All results below come from a machine-learned surrogate that estimates what the named method would give; none is a calculation or measurement. Some random noise has been added.

Within ML-predicted r2SCAN+rVV10, the interfacial work of separation (both surfaces relaxed, impurity retained by the one that binds it more strongly) for the TiN(001)-on-TaN-terminated Ta2N(11-21) interface carrying F at a coverage of 0.38 ML (remark: this method has passed no lab check, and failed one on pairs that react) comes to 1.0 J/m2.
ML-predicted HSE06 | a defect pair of carbon-site sulfur and silicon-site hafnium in zinc blende SiC | complex binding energy (neutral defects, > 0 is attractive) | about 0.5 eV
We consider Be on Mg's site next to interstitial Al in MgO (Fm-3m), for which the ML-predicted HSE06 complex binding energy for neutral pair from neutral constituents (positive means attraction) is 4.2 eV.
ML-predicted r2SCAN+rVV10 relaxed work of separation for a layer of Ir(111) on a substrate of V-terminated VB2(0001) with H at 1/3 monolayer coverage sandwiched between them (remark: this method has passed no lab check, and failed one on pairs that react): 4.8 J/m2.
The entry for the Au(111)/Sc2O3(110) interface with 1.3e15 Cl atoms per square centimetre (remark: this method failed a lab check: a work of adhesion's change between two substrates) records the ML-predicted r2SCAN+rVV10 relaxed separation work as 0.9 J/m2.
Turning to the TiN(001)/baddeleyite-structured HfO2(111) interface after the addition of H at a coverage of 0.08 ML (remark: not checked against measurements), the ML-predicted r2SCAN work of separation (relaxed, with the impurity staying on whichever surface gives the lower energy) amounts to 0.6 J/m2.
Property: pair binding energy (neutral defects, positive = bound); system: a vacancy of B next to interstitial Nb in h-BN (P63/mmc); ML-predicted HSE06 value: 8.55 eV.
The value we adopt for the ML-predicted HSE06 pair binding energy (neutral defects, energy cost of separating the pair) of a vacancy of Si next to interstitial Fe in 3C-SiC (F-43m) is 8.1 eV.
Note that the ML-predicted HSE06 binding energy of the added interstitial for the defect in α-germanium made by adding interstitial O to a cluster of four P substituted next to a vacancy (remark: all defects neutral) is 1.4 eV.
ML-predicted r2SCAN predicts the interfacial work of separation for Mo(110) on V-terminated SrVO3(001) with N at 8.0 atoms per nm² where the two meet (remark: not checked against measurements) to be about 0.47 J/m2.
